Rough figures, taken from calculations and perturbed at random

approximate DFT (r2SCAN) predicts that Sn migration by the interstitial mechanism in SiC (F-43m) (3C, charge +4) has a migration barrier (in all three dimensions) of 4.99 eV.

approximate hybrid DFT (HSE06) predicts that Sc on Al's site next to Ti on Al's site in wurtzite AlN (P63mc) has a transition level above valence band (+1/0) of 3.73 eV.